Surrogate-model predictions

We ran estimated HSE06 on Br in place of one O atom paired with a Mn interstitial in o-HfO2 (space group Pca21) and found that its binding energy for Br_O(-1) + Mn_i(-2) → Br_O–Mn_i(-3) is 0.52 eV.